Machine-learning estimates, not calculations

cubic CeO<sub>2</sub> (111)/hexagonal K<sub>3</sub>As (10-10) interface
functional: surrogate r2SCAN+rVV10
interfacial work of separation: 0.56 J/m²

fcc Ag (110)/trigonal Li<sub>2</sub>CeP<sub>2</sub> (0001) interface
functional: surrogate r2SCAN+rVV10
remark: this method failed a lab check: work of separation
interfacial work of separation: 1.01 J/m²

Immm V3B4(001) on Pnma FeB(001)
functional: surrogate r2SCAN+rVV10
interfacial work of separation: 4.55 J/m²

fcc Rh (111)/rhombohedral ZnSnF<sub>6</sub> (11-20) interface
functional: surrogate r2SCAN+rVV10
remark: this method failed a lab check: work of separation
interfacial work of separation: 0.7 J/m²

C15 ZrW<sub>2</sub> (110)/D03 LaMg<sub>3</sub> (110) interface
functional: surrogate r2SCAN+rVV10
interfacial work of separation: 3.25 J/m²

hexagonal FeSn (0001)/hexagonal TiB<sub>2</sub> (0001) interface
functional: surrogate r2SCAN+rVV10
interfacial work of separation: 4.5 J/m²

cubic V<sub>3</sub>Sb (110)/Td-WTe<sub>2</sub> (001) interface
functional: surrogate r2SCAN+rVV10
interfacial work of separation: 2 J/m²

tetragonal Nb<sub>5</sub>Se<sub>4</sub> (110)/rutile IrO<sub>2</sub> (101) interface
functional: surrogate r2SCAN+rVV10
interfacial work of separation: 2.34 J/m²

Sr (111) on TiC (110)
functional: surrogate r2SCAN+rVV10
remark: this method has passed no lab check, and failed one on pairs that react
interfacial work of separation: 2.41 J/m²

tetragonal TiAlN<sub>2</sub> (110) [rock salt (100)]/fcc Pt (100) interface
functional: surrogate r2SCAN+rVV10
interfacial work of separation: 3.3 J/m²

Pnma Ru2Si(100) on Fm-3m SrO(100)
functional: surrogate r2SCAN+rVV10
remark: this method failed a lab check: work of separation
interfacial work of separation: 1.7 J/m²

hexagonal Zn (10-10)/γ′-Cu<sub>3</sub>Al (021) interface
functional: surrogate r2SCAN+rVV10
interfacial work of separation: 2.3 J/m²

P63/mmc Ta2GaC(0001) on Fm-3m CaF2(110)
functional: surrogate r2SCAN+rVV10
remark: this method failed a lab check: work of separation
interfacial work of separation: 0.79 J/m²

I4̄2m Cu₂ZnGeS₄ (001)/Pnma Sn₂S₃ (001) stack
functional: surrogate r2SCAN+rVV10
interfacial work of separation: 0.43 J/m²

TiSi<sub>2</sub> (001) (Fddd)/cubic Rb<sub>2</sub>S (111) interface
functional: surrogate r2SCAN+rVV10
remark: this method failed a lab check: work of separation
interfacial work of separation: 0.44 J/m²

cubic TlBr (110)/tetragonal Na<sub>2</sub>HgO<sub>2</sub> (001) interface
functional: surrogate r2SCAN+rVV10
interfacial work of separation: 0.34 J/m²

orthorhombic Co<sub>2</sub>Si (101)/tetragonal Ti<sub>5</sub>Se<sub>4</sub> (110) interface
functional: surrogate r2SCAN+rVV10
interfacial work of separation: 2.43 J/m²

Pm-3m ScAl3(100) on I-43m Ca4Al6O13(100)
functional: surrogate r2SCAN+rVV10
remark: this method failed a lab check: work of separation
interfacial work of separation: 1.13 J/m²

hexagonal WC (10-11)/trigonal Nd<sub>2</sub>O<sub>2</sub>Se (01-11) interface
functional: surrogate r2SCAN+rVV10
remark: this method failed a lab check: work of separation
interfacial work of separation: 2.01 J/m²

I4/mcm Mo2B(101) on Pnma TiB(210)
functional: surrogate r2SCAN+rVV10
interfacial work of separation: 4.71 J/m²

B2 TiRe (110)/CsCl-type SmRh (111) interface
functional: surrogate r2SCAN+rVV10
interfacial work of separation: 3.77 J/m²

rhombohedral Ti<sub>2</sub>O<sub>3</sub> (0001)/orthorhombic Si<sub>2</sub>N<sub>2</sub>O (010) interface
functional: surrogate r2SCAN+rVV10
remark: this method failed a lab check: work of separation
interfacial work of separation: 2.86 J/m²

fcc Cu (100)/rhombohedral LiPb (10-11) interface
functional: surrogate r2SCAN+rVV10
interfacial work of separation: 1.95 J/m²

Td-WTe<sub>2</sub> (001)/tetragonal Y<sub>2</sub>BiO<sub>2</sub> (101) interface
functional: surrogate r2SCAN+rVV10
interfacial work of separation: 0.67 J/m²